Estimates from a network trained on simulations (not first-principles results)

With ML-r2SCANh, of the electrons alone, at long wavelengths, we obtain for MnSiGe3As4 (I-42d) an optical anisotropy Δn of 0.06.
Calculations on tetragonal AlRhNiNb (I-4m2) with ML-r²SCAN yield an electronic DOS at the Fermi energy of 0.18 per eV per atom.